Properties predicted by machine learning for materials that may not exist (not calculations)

* Tm$_{0.7}$In$_{0.3}$O$_{0.91}$N$_{0.39}$ on a SiGe$_3$ substrate: ML-r2SCAN with hybrid band edges (remark: a learned potential made the glass; this method failed a lab check; 4f levels left out) electron barrier height 0.78 eV